Formula & Space group & Theory & Ionization potential [eV] \\
\hline
Bi1 La1 S5 Sn1 (10-2) & P2_1/m, #11 & ML-r2SCAN+rVV10 & 6.0 \\
Al1 Ir1 Nb2 O8 (010) & Cmm2, #35 & ML-r2SCAN & 6.1 \\